Approximate values from a learned model for real and hypothetical materials (not calculations)

When amorphous 71SiO₂·19.4Li₂O·9.7Y₂O₃ is calculated with ML-r2SCAN+rVV10 (remark: a learned potential made the glass), the E is 76 GPa. When the (10-12) surface of Ge2TeS2 (space group P312) is calculated with ML-r2SCAN+rVV10, the E_surf is 0.3 J m-2. When orthorhombic LuRe₂SiTa (space group Cmcm) is calculated with ML-r2SCAN+U, the modulus of rigidity is 82 GPa. We ran ML-r2SCAN+U on triclinic Sr₁₆Sc₇ZrW₈O₄₈ (space group P1̄) and found that its heat of formation is -3.2 eV atom⁻¹.